{"formula": "trigonal Al2 Ca3 Mo1 O9", "sg": "P3̄m1, trigonal", "xc": "ML-r2SCAN", "electron mass (along c) [m_e]": 2.3}
{"formula": "orthorhombic F4 Pd1", "sg": "Cmce, orthorhombic", "xc": "ML-r2SCAN+rVV10", "electron mass (along c) [m_e]": 1.6}
{"formula": "monoclinic As2 Cs8 Te1", "sg": "Cc, monoclinic", "xc": "ML-r2SCAN+rVV10", "electron mass (along c) [m_e]": 0.27}
{"formula": "orthorhombic Bi2 K4 Rb5 S15", "sg": "Ibca, orthorhombic", "xc": "ML-r2SCAN+rVV10", "electron mass (along c) [m_e]": 3}
{"formula": "Dy2Ge3O9", "sg": "P-1", "xc": "ML-r2SCAN", "electron mass (along c) [m_e]": 0.4}
{"formula": "HgMg3Cl8", "sg": "R-3m", "xc": "ML-r2SCAN+U+rVV10", "electron mass (along c) [m_e]": 0.8}
{"formula": "monoclinic Co1 In1 S2", "sg": "C2/c, monoclinic", "xc": "ML-r2SCAN+rVV10", "electron mass (along c) [m_e]": 0.9}
{"formula": "Mg12Cd4S13O3", "sg": "P-4m2", "xc": "ML-r2SCAN+rVV10", "electron mass (along c) [m_e]": 0.4}
{"formula": "orthorhombic In1 La1 Mn1 Te3", "sg": "Cmcm, orthorhombic", "xc": "ML-r2SCAN+rVV10", "electron mass (along c) [m_e]": 2.7}
{"formula": "tetragonal Ga4 Sb2 Se1 Sn1", "sg": "I4̄2m, tetragonal", "xc": "ML-r2SCAN+rVV10", "electron mass (along c) [m_e]": 0.05}
{"formula": "orthorhombic Ge3 Hg2 Te12 Tm4", "sg": "Pnma, orthorhombic", "xc": "ML-r2SCAN+rVV10", "electron mass (along c) [m_e]": 0.9}
{"formula": "monoclinic Ba1 K2 Se4 U1", "sg": "C2/c, monoclinic", "xc": "ML-r2SCAN+rVV10", "electron mass (along c) [m_e]": 5}
{"formula": "trigonal Ba3 I9 Np1 Zr2", "sg": "P3̄m1, trigonal", "xc": "ML-r2SCAN", "electron mass (along c) [m_e]": 1.5}
{"formula": "Ga2MgZrO6", "sg": "R3", "xc": "ML-r2SCAN", "electron mass (along c) [m_e]": 0.4}
{"formula": "trigonal Ca1 Nb2 O8 Zr1", "sg": "P3̄m1, trigonal", "xc": "ML-r2SCAN", "electron mass (along c) [m_e]": 4}
{"formula": "Na2CdBeAs2", "sg": "Ibam", "xc": "ML-r2SCAN+rVV10", "electron mass (along c) [m_e]": 0.19}
{"formula": "Sr7CdGe7Se7O8", "sg": "Pbcm", "xc": "ML-r2SCAN", "electron mass (along c) [m_e]": 0.5}
{"formula": "La4(As4O10)(PO4)4", "sg": "Cm", "xc": "ML-r2SCAN", "electron mass (along c) [m_e]": 0.8}
{"formula": "tetragonal Al1 F6 Li1 Zn1", "sg": "P4₂nm, tetragonal", "xc": "ML-r2SCAN", "electron mass (along c) [m_e]": 0.6}
{"formula": "monoclinic Ca1 Cl6 Pt1", "sg": "C2/m, monoclinic", "xc": "ML-r2SCAN+rVV10", "electron mass (along c) [m_e]": 1.2}
{"formula": "rhombohedral F9 Mo2 Sc3", "sg": "R3̄c, rhombohedral", "xc": "ML-r2SCAN+U", "electron mass (along c) [m_e]": 4}
{"formula": "tetragonal Al1 Ga7 Se20", "sg": "I4/m, tetragonal", "xc": "ML-r2SCAN+rVV10", "electron mass (along c) [m_e]": 0.7}
{"formula": "Nd2HfS5", "sg": "Pnma", "xc": "ML-r2SCAN", "electron mass (along c) [m_e]": 0.8}
{"formula": "K5Ba2U2Ge6Br30", "sg": "P-1", "xc": "ML-r2SCAN+U+rVV10", "electron mass (along c) [m_e]": 12}
{"formula": "rhombohedral Ca3 F8 Hg1", "sg": "R3̄m, rhombohedral", "xc": "ML-r2SCAN+U+rVV10", "electron mass (along c) [m_e]": 0.9}
{"formula": "TlNaAl2Cl8", "sg": "R-3", "xc": "ML-r2SCAN+rVV10", "electron mass (along c) [m_e]": 2.1}
{"formula": "orthorhombic Ba1 Gd2 O10 Ti3", "sg": "Cmcm, orthorhombic", "xc": "ML-r2SCAN", "electron mass (along c) [m_e]": 1.4}
{"formula": "tetragonal Co3 Cr2 Ge2 O14 Si2", "sg": "I4̄, tetragonal", "xc": "ML-r2SCAN+U", "electron mass (along c) [m_e]": 12}
{"formula": "Cu2CaSn3S8", "sg": "R-3m", "xc": "ML-r2SCAN", "electron mass (along c) [m_e]": 0.24}
{"formula": "orthorhombic Ag2 Cu1 F4", "sg": "Cmmm, orthorhombic", "xc": "ML-r2SCAN", "electron mass (along c) [m_e]": 2.3}
{"formula": "tetragonal F2 Mn1 Sn2 Te2", "sg": "P4̄m2, tetragonal", "xc": "ML-r2SCAN", "electron mass (along c) [m_e]": 1.3}
{"formula": "trigonal O1 Se2 Sr3", "sg": "P3̄m1, trigonal", "xc": "ML-r2SCAN+rVV10", "electron mass (along c) [m_e]": 0.5}